Properties predicted by machine learning for possibly hypothetical materials (not first-principles results).

Calculations on Au1 Cu1 Ge2 Pt4 (space group #139) with ML-r²SCAN yield a volume per atom of 16 Å³ per atom.
Calculations on Ge2 Mn2 Pd3 (space group #111) with ML-r²SCAN yield a volume per atom of 16 Å³ per atom.
With ML-r2SCAN+rVV10, we obtain for Ba3 Bi9 Ca6 Co2 Ru1 (space group #12) a volume per atom of 32 Å³ per atom.
Calculations on RbAuCO3 (space group Ibca) with ML-r²SCAN yield a volume per atom of 17 Å³ per atom.